Machine-learning estimates, not calculations

sapphire (Al2O3), 1NN complex of an extra Cu atom between lattice sites with a single Ge atom replacing Al
functional: ML-estimated HSE06
remark: shallow levels aren't counted
0/-2 level below the conduction band minimum: 1.04 eV

ZrO2 (P42/nmc), mobile interstitial B in charge state -1, tetragonal
functional: ML-r2SCAN
kinetic barrier to long-range diffusion: 1.63 eV

monoclinic HfO2, P on Hf's site next to Si on Hf's site
functional: ML-predicted HSE06
binding energy (positive if they attract) (between neutral defects): 0.74 eV

diamond-cubic Ge (Fd-3m), Sn occupying one Ge site and the Be interstitial on neighbouring sites
functional: ML-HSE06
defect-pair binding energy for Sn_Ge(0) + Be_i(+2) → Sn_Ge–Be_i(+2): 0.04 eV

silicon, Co_i-Si_i complex
functional: ML-predicted HSE06
charge-neutral pair binding energy: 1.56 eV

4H-silicon carbide (P6_3mc, No. 186), complex of gold incorporated on the silicon sublattice and vanadium incorporated on the silicon sublattice
functional: estimated hybrid DFT (HSE06)
binding energy E_b (Au_{Si} (q = -1) + vanadium_{Si} (q = 0) -> (Au_{Si}–vanadium_{Si}) (q = -1), isolated defects minus complex): 0.74 eV

wurtzite GaN (P63mc), Cl interstitial beside Ga at a N site
functional: ML-predicted HSE06
remark: shallow levels aren't counted
+5/+3 charge-state transition energy above the VBM: 0.21 eV

ZnSe (F-43m), S_Se–V_Se complex in charge state 0, zinc-blende
functional: surrogate r2SCAN
migration barrier: 2.2 eV

bixbyite In2O3, substitutional P on the O sublattice beside Ge in place of one In atom
functional: estimated HSE06
neutral-state association energy: 1.69 eV

wurtzite AlN (P63mc), Mn_Al-Al_i pair
functional: ML-predicted HSE06
remark: shallow levels aren't counted
-1/-2 transition level relative to the CBM (downward): 0.01 eV

β-Ga2O3 (C2/m), interstitial Mn next to interstitial vanadium (V, which isn't a vacancy)
functional: surrogate DFT-HSE06
binding energy (positive if they attract) (Mn_i(+2) + vanadium_i(+2) → Mn_i–vanadium_i(+4)): -0.94 eV

crystalline InGaZnO4, with Ga and Zn ordered in rows, 1NN complex of one Ge atom in place of a host In atom with In on the O sublattice
functional: ML-predicted HSE06
remark: shallow levels aren't counted
+2/+1 ionization level above the VBM: 1.96 eV

HfZrO4 (Pc), lutetium replacing a hafnium atom paired with an extra, interstitial oxygen atom, an ordered alloy
functional: estimated HSE06
binding energy for Lu_Hf(-1) + O_i(-2) → Lu_Hf–O_i(-3): 0.06 eV

wurtzite ZnO (P63mc), B on the Zn sublattice adjacent to one H atom in an interstitial position
functional: ML-HSE06
remark: shallow levels aren't counted
transition level above valence band (+2/0): 2.52 eV

Cu2O, S interstitial in the -2 charge state, cuprite
functional: estimated r2SCAN
migration barrier: 0.4 eV

rutile GeO2, N on O's site next to Sn on Ge's site
functional: ML-estimated HSE06
charge-conserving binding energy for N_O(+3) + Sn_Ge(0) → N_O–Sn_Ge(+3): 0.08 eV

zinc-blende InP (F-43m), Sc_In substitutional defect immediately neighbouring the In monovacancy
functional: ML-HSE06
remark: shallow levels aren't counted
thermodynamic charge transition level (-1/-2) from the valence band: 0.69 eV

GaSb, Nb on Ga moving with a neighbouring V_Ga [-1], zinc-blende
functional: surrogate HSE06
migration barrier: 2.01 eV

cubic Sc2O3 (Ia-3), interstitial Li next to interstitial Li
functional: surrogate HSE06
pair binding energy at total charge 0: 0.85 eV

β-Si3N4 (P63/m), K interstitial beside Nb in place of one Si atom
functional: ML-predicted HSE06
charge-conserving binding energy for Nb_Si(0) + K_i(+1) → Nb_Si–K_i(+1): 0.43 eV

rutile SnO2, S_O-Zn_Sn complex
functional: surrogate HSE06
energy lowering upon pairing, S_O(+6) + Zn_Sn(0) → S_O–Zn_Sn(+6): 4.5 eV